These calculated values have been blurred a little, so none is exact.

Question: For a WSeTe/PtSe2 van der Waals heterostructure, what is the conduction band offset (WSeTe relative to PtSe2) in approximate r2SCAN+rVV10 with HSE06 band edges? Answer: about 0.2 eV.
Note that the approximate DFT (r2SCAN) upper bound on the 3D migration barrier for palladium diffusing interstitially in lanthanum sesquioxide (La2O3) (P-3m1, hexagonal, charge state 0) is about 0.79 eV.
Entry for La migration by the interstitial mechanism in Cu2O (Pn-3m, cuprite, charge +3) (remark: The lowest form's or the saddle's largest moves, in the smaller cell and then in HSE06, add up to over 0.8 Å, so HSE06's value is less sure): approximate DFT (r2SCAN) migration barrier in all three dimensions = 0.5 eV.
For an In2Se3-oct/PdS2 van der Waals heterostructure, we find the approximate r2SCAN+rVV10 with HSE06 band edges conduction band offset (In2Se3-oct relative to PdS2) to be about -1.58 eV.
Note that the approximate r2SCAN+rVV10 with HSE06 band edges conduction band offset (BiClTe relative to MgPSe3) for a BiClTe/MgPSe3 van der Waals heterostructure is -0.7 eV.
Within approximate DFT (r2SCAN), the (0/-) charge transition level above the VBM for Ca on Al's site next to Hf on Al's site in wurtzite AlN (P63mc) comes to 4.5 eV.
For the pair binding energy for H_{i}^{-} + H_{i}^{+} -> (H_{i}–H_{i})^{0} (isolated defects minus complex) for interstitial H next to interstitial H in ZnTe (F-43m), the approximate DFT (r2SCAN) value is 2.8 eV.
With the approximate r2SCAN+rVV10 with HSE06 band edges functional, the Schottky barrier to the conduction band for a hexagonal Ta2GaC (0001)/tetragonal HgCdTe2 (100) [zincblende (110)] Schottky contact (remark: this method failed a lab check: a barrier's change between two metals on one substrate) works out to about -0.74 eV.
